# Machine-learning estimates

Bi(0001)/Ta2B(101) (CuAl2 structure) stack
functional: ML-r2SCAN+rVV10
remark: this method failed a lab check
separation work: 2.1 J/m^2

S2 Sc2 Se1 (#71), substitutional Mg on the Sc site (Mg_Sc), in the growth that favours it most
functional: ML-r2SCAN with HSE06 band edges
remark: further charges may be stable
defect formation energy with E_F halfway between the VBM and CBM: 0.4 eV

B2 C8 Cu1 N8 (#12)
functional: ML-r2SCAN+rVV10
electron effective mass: 23 m0

crystalline Mo3AlC4/ZrO2 interface
functional: ML-r2SCAN
remark: a learned potential made the glass; this method failed a lab check
effective workfunction Φ_eff: 3.9 eV

Mo1 Ni7 O16 (#2)
functional: ML-r2SCAN+U
effective mass (holes): 5 m0

melt-quenched amorphous As22P39Se39
functional: ML-r2SCAN with HSE06's shift
remark: a learned potential made the glass; this method failed a lab check
predicted band gap energy by the Tauc method: 1.4 eV

Co (#217), In in dilute solid solution
functional: ML-r2SCAN
enthalpy of dissolution of the solute from its elemental form: 0.8 eV

Ca1 O7 W2 (#4)
functional: ML-r2SCAN
effective mass (holes): 8 m0

Ag1 Cl6 Pa1 (#12)
functional: ML-r2SCAN+rVV10
electron effective mass: 15 m0

RuAl(110) on MgWO4(−111) (wolframite structure)
functional: ML-r2SCAN+rVV10
remark: this method failed a lab check
separation work: 1.1 J/m^2

As2 Ca1 Mg2(20-21) (#164)
functional: ML-r2SCAN+rVV10
surface energy γ: 0.9 J/m^2

Al1 Cd1 La3 S7 (#173), substitutional Mg on the Al site (Mg_Al)
functional: ML-r2SCAN with HSE06 band edges
remark: further charges may be stable
acceptor level (0/-1) above E_v: 0.4 eV

Al5 B12 Bi2 Ca3 Hf9 (#63), Ca_i diffusion, path: the easiest
functional: ML-r2SCAN on a learned potential's paths
barrier height for migration: 0.7 eV

Ti3VAg4 (Imm2), (010) surface
functional: ML-RPBE
RPBE ΔE_ads(*O): -2.2 eV

N6 Nd4 Re1 Tc1 (#8)
functional: ML-r2SCAN
remark: 4f levels left out
predicted energy band gap: 0.0 eV

Po1 Te1 Zn2 (#122)
functional: ML-r2SCAN+rVV10
G: 22 GPa